Within an ML model of a dielectric-dependent hybrid + spin-orbit coupling, SrZrO3/PbSn0.25Ti0.75O3 on CaTiO3(001) (remark: this method failed a lab check) is found to have a valence-band edge of SrZrO₃ above that of PbSn₀.₂₅Ti₀.₇₅O₃ of -1.55 eV. a NaSbO₃/NaSb₀.₅Ta₀.₅O₃ heterostructure on SrTiO₃(001) was studied in an ML model of a dielectric-dependent hybrid + spin-orbit coupling (remark: this method failed a lab check), where its valence-band edge of NaSbO₃ above that of NaTa₀.₅Sb₀.₅O₃ equals -0.12 eV. Within an ML model of a dielectric-dependent hybrid + spin-orbit coupling, a β-Al₀.₅In₀.₂₅Ga₁.₂₅O₃/β-Sc₂O₃ heterostructure on β-Al₁.₅In₀.₅O₃(001) (remark: this method failed a lab check) is found to have a valence-band edge of β-Al₀.₅In₀.₂₅Ga₁.₂₅O₃ above that of β-Sc₂O₃ of 0.07 eV. a β-Al₁.₅In₀.₂₅Ga₀.₂₅O₃/β-Ga₁.₂₅Al₀.₇₅O₃ heterostructure on β-AlGaO₃(010) was studied in an ML model of a dielectric-dependent hybrid + spin-orbit coupling (remark: this method failed a lab check), where its valence-band edge of β-Al₁.₅In₀.₂₅Ga₀.₂₅O₃ above that of β-Al₀.₇₅Ga₁.₂₅O₃ equals -0.21 eV.